Estimated by a model fitted to DFT

## film of BaCu₂Se₂ (001) (Pnma) on SiC (110) (F4̄3m)
ML-estimated r2SCAN+rVV10 results
work of separation: 1.96 J/m²

## film of SiC (100) (F4̄3m) on Cu₂ZnSiTe₄ (001) (I4̄2m)
ML-estimated r2SCAN+rVV10 results
work of separation: 2.58 J/m²

## Fe (110) on a Si-terminated Mo₅Si₃ (110) substrate
ML-estimated r2SCAN+rVV10 results
remark: this method has passed no lab check, and failed one on pairs that react
work of separation: 4.54 J/m²

## film of Y₂C (0001) (R3̄m) on TiO₂ (101) (P4₂/mnm)
ML-estimated r2SCAN+rVV10 results
remark: this method failed a lab check: work of separation
work of separation: 2.9 J/m²

## film of Pd₂B (101) (Pnnm) on Sr₃V₂O₈ (011̄2) (R3̄m)
ML-estimated r2SCAN+rVV10 results
remark: this method failed a lab check: work of separation
work of separation: 0.67 J/m²

## film of NiSb₂ (010) (Pnnm) on HfO₂ (100) (Pca2₁)
ML-estimated r2SCAN+rVV10 results
remark: this method failed a lab check: work of separation
work of separation: 0.43 J/m²

## film of Tl (101̄0) (P6₃/mmc) on HfSi₂ (010) (Cmcm)
ML-estimated r2SCAN+rVV10 results
work of separation: 1.79 J/m²

## P4132 Nb3Al2C(110) on Pm-3m ScRh3(110)
ML-estimated r2SCAN+rVV10 results
work of separation: 5.38 J/m²

## film of Pd₃S (110) (Cmcm) on SrNb₂O₆ (010) (P2₁/c)
ML-estimated r2SCAN+rVV10 results
remark: this method failed a lab check: work of separation
work of separation: 0.94 J/m²

## P63/mmc Sr(0001) on P-3m1 Ag2BaS2(0001)
ML-estimated r2SCAN+rVV10 results
remark: this method failed a lab check: work of separation
work of separation: 1.26 J/m²

## film of CuAu (110) (P4/mmm) on MgO (100) (Fm3̄m)
ML-estimated r2SCAN+rVV10 results
remark: this method failed a lab check: work of separation
work of separation: 0.8 J/m²

## film of MnO₂ (101) (P4₂/mnm) on MgMoO₄ (110) (C2/m)
ML-estimated r2SCAN+rVV10 results
work of separation: 1.06 J/m²